ZnSn5(PO4)6 in R3
functional: ML-r2SCAN
conduction-band effective mass: 2.40 m₀